Surrogate-model predictions

LaPd$_{3}$(111) grown on Zr$_{2}$InN(0001) by ML-estimated r2SCAN+rVV10 => work of separation (WoS) 3.26 J/m²